## β-Ga$_{1.75}$Al$_{0.25}$O$_3$/β-Ga$_2$O$_3$ interface, (001) orientation, at the in-plane lattice constant of β-Al$_{0.75}$In$_{0.5}$Ga$_{0.75}$O$_3$
an ML model of a dielectric-dependent hybrid+SOC results
remark: this method failed a lab check
electron barrier from the first layer into the second: -0.18 eV